Surrogate-model predictions

Within ML-HSE, a Mn_{i}-Ti_{In} pair in bixbyite In2O3 is found to have a binding energy of the complex for neutral pair from neutral constituents (> 0 is attractive) of 0.17 eV.

Within ML-estimated HSE, a V_{Ga}-Mg_{Ga} pair in wurtzite GaN (space group P6_3mc) is found to have a binding energy of the complex for (Mg_{Ga}-V_{Ga})^+ formed from Mg_{Ga}^0 + V_{Ga}^+ (> 0 is attractive) of 1.01 eV.

A Mn_{i}-V_{O} pair in polar orthorhombic HfO2 (space group Pca2_1) was studied in ML-estimated HSE (remark: shallow levels aren't counted), where its transition level ε(5-/4-) measured from the VBM equals 5.98 eV.

Within ML-predicted HSE, a vacancy of O next to interstitial Ni in ceria (CeO2) (space group Fm-3m) (remark: shallow levels aren't counted) is found to have a transition level ε(0/+) measured down from the CBM of 0.69 eV.

Within estimated HSE, a Ga_{Hf}-Fe_{Zr} pair in ordered Hf0.5Zr0.5O2 (space group Pc) (atomically ordered alloy) is found to have a binding energy of the complex for (Fe_{Zr}-Ga_{Hf})^2- formed from Fe_{Zr}^- + Ga_{Hf}^- (> 0 is attractive) of -0.03 eV.

As on Si's site next to S on O's site in ZrSiO4 (space group I41/amd) was studied in ML-predicted HSE (remark: shallow levels aren't counted), where its transition level ε(3+/5+) measured from the VBM equals 0.44 eV.

Migration of the vanadium interstitial in anatase TiO2 (doubly positive) was studied in estimated r²SCAN, where its migration barrier equals 1.06 eV.

A Zn_{Y}-Sn_{Y} pair in C-type Y2O3 was studied in ML-predicted HSE (remark: shallow levels aren't counted), where its transition level ε(0/+) measured from the VBM equals 0.96 eV.

A S_{C}-Mg_{Si} pair in 4H-SiC (space group P6_3mc) was studied in ML-HSE, where its binding energy of the complex for E_F at the CBM (> 0 is attractive) equals 1.74 eV.

Migration of the tin interstitial in bixbyite Sc2O3 (net charge +4) was studied in ML-predicted HSE, where its migration barrier equals 2.14 eV.

Within ML-HSE, a F_{i}-K_{Ca} pair in cubic CaF2 (remark: shallow levels aren't counted) is found to have a transition level ε(-/0) measured from the VBM of 1.9 eV.

Within ML-HSE, a Na_{i}-As_{O} pair in ZnGaInO4 (space group P2/m) (atomically ordered alloy) (remark: shallow levels aren't counted) is found to have a transition level ε(2+/4+) measured from the VBM of 0.85 eV.

A W_{Ga}-N_{O} pair in β-Ga2O3 (space group C2/m) was studied in ML-predicted HSE, where its binding energy of the complex for neutral pair from neutral constituents (> 0 is attractive) equals 1.9 eV.

A Sr_{Ge}-Si_{Ge} pair in diamond-cubic Ge (space group Fd-3m) was studied in surrogate HSE, where its binding energy of the complex for neutral pair from neutral constituents (> 0 is attractive) equals 0.26 eV.

A C_{La}-Al_{La} pair in A-type La2O3 was studied in surrogate HSE, where its binding energy of the complex for (Al_{La}-C_{La})^- formed from Al_{La}^0 + C_{La}^- (> 0 is attractive) equals 0.62 eV.

A H_{i}-Be_{Ga} pair in zinc-blende GaP was studied in ML-HSE, where its binding energy of the complex for neutral pair from neutral constituents (> 0 is attractive) equals 2.65 eV.

A Ta_{Al}-N_{O} pair in alpha-Al2O3 (space group R-3c) was studied in ML-HSE, where its binding energy of the complex for (N_{O}-Ta_{Al})^0 formed from N_{O}^- + Ta_{Al}^+ (> 0 is attractive) equals 1.11 eV.

A Co_{i}-V_{Mo} pair in molybdenite (MoS2) (space group P6_3/mmc) was studied in ML-estimated HSE, where its binding energy of the complex for (V_{Mo}-Co_{i})^2- formed from V_{Mo}^2- + Co_{i}^0 (> 0 is attractive) equals 1.99 eV.

Within ML-predicted HSE, an O_{S}-As_{S} pair in tungstenite (WS2) (space group P6_3/mmc) is found to have a binding energy of the complex for neutral pair from neutral constituents (> 0 is attractive) of 0.03 eV.

A F_{i}-Ta_{In} pair in CuAu-I ordered In0.5Ga0.5As (space group P-4m2) (atomically ordered alloy) was studied in surrogate HSE, where its binding energy of the complex for (Ta_{In}-F_{i})^0 formed from Ta_{In}^+ + F_{i}^- (> 0 is attractive) equals 0.54 eV.

Within estimated HSE, Nb on Si's site next to Sr on Si's site in beta-Si3N4 (space group P63/m) is found to have a binding energy of the complex for (Nb_{Si}-Sr_{Si})^3- formed from Nb_{Si}^- + Sr_{Si}^2- (> 0 is attractive) of -0.51 eV.

Within ML-predicted HSE, a Na_{i}-S_{O} pair in wurtzite BeO (space group P6_3mc) (remark: shallow levels aren't counted) is found to have a transition level ε(2+/3+) measured down from the CBM of 9.24 eV.

A Mn_{Al}-Ga_{Al} pair in wurtzite AlN was studied in estimated HSE, where its binding energy of the complex for (Ga_{Al}-Mn_{Al})^- formed from Ga_{Al}^0 + Mn_{Al}^- (> 0 is attractive) equals -0.04 eV.

Within estimated HSE, a Nb_{Si}-As_{O} pair in low quartz (SiO2) (remark: shallow levels aren't counted) is found to have a transition level ε(2+/3+) measured from the VBM of 0.74 eV.